Q: What does ML-r2SCAN+rVV10 with HSE06 band edges give for Li substituting for Be in BeCdTe2 (I-42d, tetragonal) (in the growth that favours it most) (remark: further charges may be stable)?
A: The ΔHf (EF = E_VBM + Eg/2) is -0.26 eV.

Q: What does ML-r2SCAN+rVV10 with HSE06 band edges give for Nb substituting for W in W7NiSe4S12 (P-6m2, hexagonal) (in the growth that favours it most) (remark: further charges may be stable)?
A: The ΔHf (EF = E_VBM + Eg/2) is -0.21 eV.

Q: What does an ML model of the study of a defect (r2SCAN, against HSE06's band edges) give for an interstitial H atom in Tm2SrO4 (Cmcm, orthorhombic) (remark: further charges may be stable)?
A: The ΔEf of the defect at midgap under optimal growth conditions for its formation is 0.31 eV.

Q: What does ML-r2SCAN+rVV10 with HSE06 band edges give for a Te-site vacancy in GaInRb2Te4 (I-4, tetragonal) (in the growth that favours it most) (remark: further charges may be stable)?
A: The ΔHf (EF = E_VBM + Eg/2) is 1.39 eV.

Task: estimate the ML-r2SCAN+rVV10 with HSE06 band edges result for Cr on P's site in In3AsP2 (Cc) (in the growth that favours it most) (remark: further charges may be stable).
Answer: ΔHf (EF = E_VBM + Eg/2) 1.97 eV

Task: estimate the ML-r2SCAN+rVV10 with HSE06 band edges result for Li substituting for Cd in Cd3Te2Se (Cc, monoclinic) (in the growth that favours it most) (remark: further charges may be stable).
Answer: ΔHf (EF = E_VBM + Eg/2) 0.35 eV

Q: What does ML-r2SCAN+rVV10 with HSE06 band edges give for Co substituting for Mo in MoS2 (P63/mmc, hexagonal) (in the growth that favours it most) (remark: further charges may be stable)?
A: The ΔHf (EF = E_VBM + Eg/2) is 2.70 eV.

Task: estimate the ML model of the study of a defect (r2SCAN, against HSE06's band edges) result for an interstitial Cu atom in Ba2Ge5N8 (Pmn21, orthorhombic) (remark: further charges may be stable).
Answer: ΔEf of the defect at midgap under optimal growth conditions for its formation 2.14 eV

Task: estimate the ML model of the study of a defect (r2SCAN, against HSE06's band edges) result for an interstitial Ru atom in Ca2SrO3 (I4/mmm, tetragonal) (remark: further charges may be stable).
Answer: ΔEf of the defect at midgap under optimal growth conditions for its formation 6.92 eV

Q: What does ML-r2SCAN with HSE06 band edges give for Sb substituting for Sn in SnBa2O4 (I4/mmm, tetragonal) (in the growth that favours it most) (remark: further charges may be stable)?
A: The ΔHf (EF = E_VBM + Eg/2) is -0.95 eV.

Task: estimate the ML-r2SCAN with HSE06 band edges result for Na substituting for Ca in double perovskite WMgCa2O6 (in the growth that favours it most) (remark: further charges may be stable).
Answer: ΔHf (EF = E_VBM + Eg/2) 0.30 eV

Task: estimate the ML-r2SCAN+rVV10 with HSE06 band edges result for Br substituting for Se in WSeS (P-3m1, trigonal) (in the growth that favours it most) (remark: further charges may be stable).
Answer: ΔHf (EF = E_VBM + Eg/2) 1.28 eV

Task: estimate the ML-r2SCAN with HSE06 band edges result for a Bi-site vacancy in sillenite-type Bi12SiO20 (in the growth that favours it most) (remark: further charges may be stable).
Answer: ΔHf (EF = E_VBM + Eg/2) 1.89 eV

Q: What does ML-r2SCAN with HSE06 band edges give for Mg vacancy in MgMn2O3 (Pnma) (in the growth that favours it most) (remark: further charges may be stable)?
A: The ΔHf (EF = E_VBM + Eg/2) is 0.14 eV.

Task: estimate the ML-r2SCAN with HSE06 band edges result for Co substituting for Ga in GaN (P63mc, hexagonal) (in the growth that favours it most) (remark: further charges may be stable).
Answer: ΔHf (EF = E_VBM + Eg/2) 2.38 eV

Q: What does an ML model of the study of a defect (r2SCAN+rVV10, against HSE06's band edges) give for As on Te's site in SnGe7Te8 (R3m) (remark: further charges may be stable)?
A: The ΔEf of the defect at midgap under optimal growth conditions for its formation is 0.03 eV.

Task: estimate the ML-r2SCAN+rVV10 with HSE06 band edges result for Sn substituting for Sb in K2CsSb (Fm-3m, cubic) (in the growth that favours it most) (remark: further charges may be stable).
Answer: ΔHf (EF = E_VBM + Eg/2) 0.42 eV

Q: What does ML-r2SCAN with HSE06 band edges give for Cl on O's site in RbTaO3 (C2/m) (in the growth that favours it most) (remark: further charges may be stable)?
A: The ΔHf (EF = E_VBM + Eg/2) is 0.01 eV.

Task: estimate the ML-r2SCAN with HSE06 band edges result for Al substituting for Hf in Hf3OS5 (P21/m, monoclinic) (in the growth that favours it most) (remark: further charges may be stable).
Answer: ΔHf (EF = E_VBM + Eg/2) 1.34 eV

Task: estimate the ML-r2SCAN with HSE06 band edges result for Fe substituting for Ga in Ga2Sr3P4 (C2/c, monoclinic) (in the growth that favours it most) (remark: further charges may be stable).
Answer: ΔHf (EF = E_VBM + Eg/2) 0.62 eV

Task: estimate the ML-r2SCAN with HSE06 band edges result for Na on Cd's site in AgCuCdSiSe4 (I-4) (in the growth that favours it most) (remark: further charges may be stable).
Answer: ΔHf (EF = E_VBM + Eg/2) 0.37 eV

Q: What does ML-r2SCAN with HSE06 band edges give for N substituting for O in paralstonite BaCaC2O6 (in the growth that favours it most) (remark: further charges may be stable)?
A: The ΔHf (EF = E_VBM + Eg/2) is 2.24 eV.

Task: estimate the ML model of the study of a defect (r2SCAN, against HSE06's band edges, with one trapped carrier's self-interaction removed) result for interstitial Ca in Sr12La14O33 (I-4) (remark: further charges may be stable).
Answer: ΔEf of the defect at midgap under optimal growth conditions for its formation -0.94 eV

Task: estimate the ML-r2SCAN with HSE06 band edges result for Sb substituting for Si in K2SiS3 (C2/m, monoclinic) (in the growth that favours it most) (remark: further charges may be stable).
Answer: ΔHf (EF = E_VBM + Eg/2) 1.11 eV

Q: What does ML-r2SCAN+rVV10 with HSE06 band edges give for an interstitial H atom in V2O5 (Pmmn, orthorhombic) (in the growth that favours it most) (remark: further charges may be stable)?
A: The ΔHf (EF = E_VBM + Eg/2) is -0.55 eV.

Task: estimate the ML model of the study of a defect (r2SCAN, against HSE06's band edges) result for an interstitial H atom in Ru2Ge3Te3 (R-3, rhombohedral) (remark: further charges may be stable).
Answer: ΔEf of the defect at midgap under optimal growth conditions for its formation 1.18 eV

Task: estimate the ML-r2SCAN with HSE06 band edges result for N substituting for O in InLaO3 (Pnma, orthorhombic) (in the growth that favours it most) (remark: further charges may be stable).
Answer: ΔHf (EF = E_VBM + Eg/2) 2.71 eV

Q: What does ML-r2SCAN+rVV10 with HSE06 band edges give for Ge substituting for As in Sr3Si2As4 (C2/c, monoclinic) (in the growth that favours it most) (remark: further charges may be stable)?
A: The ΔHf (EF = E_VBM + Eg/2) is 1.08 eV.

Task: estimate the ML model of the study of a defect (r2SCAN, against HSE06's band edges) result for interstitial H in YBi3O6 (R-3) (remark: further charges may be stable).
Answer: ΔEf of the defect at midgap under optimal growth conditions for its formation 0.31 eV

Task: estimate the ML-r2SCAN+rVV10 with HSE06 band edges result for Br substituting for S in SrS3 (Aea2, orthorhombic) (in the growth that favours it most) (remark: further charges may be stable).
Answer: ΔHf (EF = E_VBM + Eg/2) 0.19 eV

Task: estimate the ML model of the study of a defect (r2SCAN, against HSE06's band edges, with one trapped carrier's self-interaction removed) result for Cu substituting for Al in Ti2Al2O7 (P2/c, monoclinic) (remark: further charges may be stable).
Answer: ΔEf of the defect at midgap under optimal growth conditions for its formation 1.10 eV

Task: estimate the ML-r2SCAN+rVV10 with HSE06 band edges result for interstitial Mo in ReMoSe4 (Cmm2) (in the growth that favours it most) (remark: further charges may be stable).
Answer: ΔHf (EF = E_VBM + Eg/2) 4.11 eV